Throughout this document, values are a machine-learned model's estimates of what the named functional would produce, not calculations or measurements. Some random noise has been added.

For the first-neighbour pair formed by the O interstitial and the Hf-on-Ge substitution in SiGe, ordered as zinc blende (the real alloy is random) (remark: all defects neutral), we find the ML-predicted HSE06 defect-defect binding energy to be about 2.08 eV.
ML-predicted HSE06 neutral complex binding energy for the nearest-neighbour pair of the S-on-Si substitution and the S-on-Ge substitution in SiGe, ordered as zinc blende (the real alloy is random): 2.42 eV.
Q: What is the ML-predicted r2SCAN segregation energy (energy change on moving the dopant from inside the semiconductor to its most stable interface site) for Si at a site normally held by Ge at the junction of Mo3Si (A15) and Ge(110) (remark: an idealized interface)? A: -0.27 eV.
For a single H interstitial where amorphous Y0.8Al0.2O1.5 meets Si(001) (remark: an idealized interface; a learned potential made the glass), the ML-predicted r2SCAN segregation energy (dopant energy at the best interface site minus that inside the semiconductor) is -1.2 eV.
If you need the best-site segregation energy for the Zn-on-Si substitution at the Si(111) face beneath a layer of YGa2 (remark: an idealized interface), ML-predicted r2SCAN gives about -2.2 eV.
